Source of all values: a machine-learned model estimating the named method's output, not calculations or measurements. Some random noise has been added.

Using ML-r2SCAN+rVV10, we find that the work of separation after relaxation for Cu(001) deposited over a sheet density of 6.0e14 S atoms per cm² on aluminium diboride-type ScB2(10-11) (remark: this method has passed no lab check, and failed one on pairs that react) is 1.4 J/m².
Turning to Pd(111)/SiO2(101) (α-cristobalite structure) with 8.6 atoms/nm² of Cl between film and substrate (remark: this method failed a lab check: a work of adhesion's change between two substrates), the ML-r2SCAN+rVV10 relaxed separation work (lower of the values for leaving the impurity on the film or on the substrate) amounts to 0.31 J/m2.
Checked the ML-r2SCAN+rVV10 interfacial work of separation for the RuAl(110)/W2C(111) (ζ-Fe2N structure) junction incorporating B at 12.9 atoms per nm² (remark: this method has passed no lab check, and failed one on pairs that react) and got 4.11 J/m2.
If ML-r2SCAN is used for RuAl(110)/LaAlO3(10-14) (rhombohedral perovskite structure) with Al at 0.17 monolayer coverage between film and substrate (remark: not checked against measurements), the resulting work of separation is 1.2 J/m².
ML-r2SCAN+rVV10 puts the impurity-modified work of separation for the Bi(0001)/Ta-ended TaB2(0001) (aluminium diboride structure) stack with S at 9.7 atoms per nm² between the layers (remark: this method has passed no lab check, and failed one on pairs that react) at about 0.4 J/m².
For a film of Cr(110) on SiO2(101) (α-cristobalite structure) with H at 0.55 monolayer coverage at the interface (remark: not checked against measurements), the ML-r2SCAN work of separation (relaxed, with the impurity staying on whichever surface gives the lower energy) is 0.1 J/m².
What does ML-r2SCAN give for the relaxed interfacial work of separation of the Hf(0001)/FeSi-type CoSi(001) interface after the addition of a sheet density of 1.1e15 C atoms per cm² (remark: not checked against measurements)? about 1.4 J/m2.
At the ML-r2SCAN level, the work of separation after relaxation for Ni(001) on β-NaFeO2-type LiGaO2(010) with H at a dose of 5.6e14 cm^-2 between them (remark: not checked against measurements) is 1.3 J/m2.
For the interfacial work of separation (both surfaces relaxed, impurity retained by the one that binds it more strongly) for Pt(001) bonded to rock salt-type LiCl(001) with C at 5.8 atoms per nm² in between (remark: not checked against measurements), the ML-r2SCAN value is about 0.2 J/m².
We consider the Al(001)/LiF(001) (rock salt structure) interface after the addition of 14.1 atoms/nm² of F (remark: this method failed a lab check: a work of adhesion's change between two substrates), for which the ML-r2SCAN+rVV10 work of separation (relaxed, with the impurity staying on whichever surface gives the lower energy) is 0.5 J/m².
Applied to Ti-ended aluminium diboride-type TiB2(0001) covered first with Cl at a dose of 1.2e15 cm^-2 and then with Al3Sc(111) (remark: this method has passed no lab check, and failed one on pairs that react), ML-r2SCAN+rVV10 gives the work of adhesion (energy per area to part the interface into relaxed surfaces, leaving the impurity where the energy is lower) as about 0.6 J/m2.
Note on Ir(111)/Pt-ended PtCoO2(0001) (delafossite structure) with 6.3 atoms of S per square nanometre between film and substrate (remark: this method has passed no lab check, and failed one on pairs that react): work of adhesion (energy per area to part the interface into relaxed surfaces, leaving the impurity where the energy is lower) with ML-r2SCAN+rVV10 is 2.2 J/m².
As for valentinite-type Sb2O3(100) covered first with 1.1e15 atoms/cm² of N and then with Cu(001) (remark: this method failed a lab check: a work of adhesion's change between two substrates), the relaxed separation energy per unit area with ML-r2SCAN+rVV10 comes out at about 0.41 J/m².
